hexagonal TaIr2 (space group P6_422); ML-estimated photoelectric work function; 5.13 eV